Estimates for ideal, clean interfaces

Formula, Theory, Remark, Work of separation per unit area [J/m2]
tetragonal NbAs(103)/orthorhombic Bi2SiO5(110), ML-r²SCAN+rVV10, this method failed a lab check: work of separation, 0.5
cubic V3Sb(110)/FeSi-type PdGa(110), ML-r²SCAN+rVV10, -, 4.9
PbFCl-type LaSF(001)/cubic CdS(110), ML-r²SCAN+rVV10, -, 0.7
cubic ScAl3(100)/tetragonal Hf3Si2(100), ML-r²SCAN+rVV10, -, 3